## monoclinic LiY28Mn7Ag3Te8Se14 (P2/m)
ML-r²SCAN+rVV10 results
imaginary part of the relative permittivity at 633 nm: 8.8

## cubic Y3Fe4Si4 (I-43m)
ML-r2SCAN results
imaginary part of the relative permittivity at 633 nm: 16.7